Surrogate-model predictions

Task: estimate the ML-r2SCAN+rVV10 result for Li(110) on B-ended NbB2(0001) (aluminium diboride structure) (remark: this method has passed no lab check, and failed one on pairs that react).
Answer: interfacial cleavage energy 3.8 J m⁻²

Task: estimate the ML-r2SCAN+rVV10 result for Cmcm Pd3Te2 (010) deposited on Fm-3m Ni (100).
Answer: work of separation (WoS) 2.9 J m⁻²